At the ML-r2SCAN with HSE06's shift level, amorphous Sn23Te72Se5 (remark: a learned potential made the glass; this method failed a lab check) shows a predicted optical band gap (Tauc) of 0.3 eV.
At the ML-r2SCAN with HSE06's shift level, a-Hf–Mg–Zr–O–N (18.9 at.% Hf, 16.4 at.% Mg, 6.7 at.% Zr, 38.9 at.% O and 19.1 at.% N) (remark: a learned potential made the glass; this method failed a lab check) shows a predicted optical band gap (Tauc) of 3.7 eV.
According to ML-r2SCAN with HSE06's shift, a-Sn–La–Ga–O (27.6 at.% Sn, 5.9 at.% La, 1 at.% Ga and 65.5 at.% O) (remark: a learned potential made the glass; this method failed a lab check) has a predicted optical band gap (Tauc) of 2.7 eV.
At the ML-r2SCAN with HSE06's shift level, amorphous W18Sb17Ge7Se58 (remark: a learned potential made the glass; this method failed a lab check) shows a predicted optical band gap (Tauc) of 1.5 eV.
According to ML-r2SCAN with HSE06's shift, a-GeTeSe (atomic ratio Ge:Te:Se = 10:41:49) (remark: a learned potential made the glass; this method failed a lab check) has a predicted optical band gap (Tauc) of 0.9 eV.
According to ML-r2SCAN with HSE06's shift, amorphous Hf54Nb25Y21 oxide (remark: a learned potential made the glass; this method failed a lab check) has a predicted optical band gap (Tauc) of 4.4 eV.
At the ML-r2SCAN with HSE06's shift level, a-Zr–Ti–La–O (27.1 at.% Zr, 3.4 at.% Ti, 3.4 at.% La and 66.1 at.% O) (remark: a learned potential made the glass; this method failed a lab check) shows a predicted optical band gap (Tauc) of 4.6 eV.
According to ML-r2SCAN with HSE06's shift, a-Al–Si–Ti–O (29.4 at.% Al, 4.6 at.% Si, 4.2 at.% Ti and 61.8 at.% O) (remark: a learned potential made the glass; this method failed a lab check) has a predicted optical band gap (Tauc) of 4.4 eV.
According to ML-r2SCAN with HSE06's shift, amorphous Si65B24Ag11 oxide (remark: a learned potential made the glass; this method failed a lab check) has a predicted optical band gap (Tauc) of 6.0 eV.
According to ML-r2SCAN with HSE06's shift, a-Pb–Ti–Ba–O (39.3 at.% Pb, 5.2 at.% Ti, 2.8 at.% Ba and 52.6 at.% O) (remark: a learned potential made the glass; this method failed a lab check) has a predicted optical band gap (Tauc) of 2.7 eV.
At the ML-r2SCAN with HSE06's shift level, a-Hf–Lu–O–N (30.7 at.% Hf, 9.2 at.% Lu, 30.1 at.% O and 30.1 at.% N) (remark: a learned potential made the glass; this method failed a lab check) shows a predicted optical band gap (Tauc) of 3.2 eV.
According to ML-r2SCAN with HSE06's shift, a-Si–Sn–B–Ti–O (22.9 at.% Si, 4.4 at.% Sn, 4.8 at.% B, 2 at.% Ti and 65.9 at.% O) (remark: a learned potential made the glass; this method failed a lab check) has a predicted optical band gap (Tauc) of 4.9 eV.